Estimates, from a fitted model

For each compound: ML-estimated θ_D [kelvin]; ML-estimated formation enthalpy [eV/atom]; ML-estimated bulk modulus [gigapascals]; ML-estimated atomic volume [Å³]
Ni2Ba is 180, -0.06, 60, 20
Ta2BaGeSe4 is 220, -1.14, 56, 24
N0.7857O0.0243CoSb is 410, -0.09, 146, 14.4
ZnTe2 is 210, -0.34, 47.3, 28
Yb8Zn28.03Si17.97 [#223] is 330, -0.31, 81, 17.5
Sb0.5Se0.963Si0.5 is 190, -0.35, 29.8, 26
RhYbSi2 is 290, -0.89, 134, 16.8
Pt3Mo3C is 340, -0.24, 307, 13.9
NiSb0.96SF0.04 is 310, -0.40, 96, 17.3
LaIrAu4Cd2 is 170, -0.42, 112, 19.7
Zr2Ni0.7Cu0.3 is 220, -0.33, 109, 18.7
Pd2MgB2C is 380, -0.29, 165, 11.4
Ti0.8Tm0.2Nb2Mo is 300, -0.10, 165, 17.6
Mn3Eu2As2O2 is 270, -1.66, 68, 17.5
Co2YSb2Se2O4 is 260, -1.53, 63, 16.9
Mo5Si1.8P1.2 [#140] is 430, -0.42, 246, 14.1
Ta3Se4 is 240, -0.84, 86, 21
NdGe3Ir is 290, -0.73, 115, 19.2
Ce4S2O11 is 390, -3.04, 110, 13.8
Sn3CuO is 200, -0.44, 65, 20
YPdIn is 220, -0.86, 91, 22
Co0.09Fe2.91Ge is 390, -0.11, 138, 12.3
Bi3Ca5 is 200, -0.94, 38.9, 32
calcium phosphide is 360, -1.28, 48.4, 27
Cs3Ge2I7 is 120, -1.04, 11.5, 45
Ge2Os3Y is 320, -0.33, 205, 16.5
GaInPt5 is 260, -0.46, 213, 15.6
V3Sn2 is 340, -0.18, 112, 17.0
MgCuCa2O3Se is 420, -2.44, 90, 14.4
MnRhSb3 is 230, -0.31, 84, 22
Al0.54Ti3Ga0.46 is 460, -0.30, 111, 16.7
LaGa2Ru2 is 240, -0.50, 117, 18.6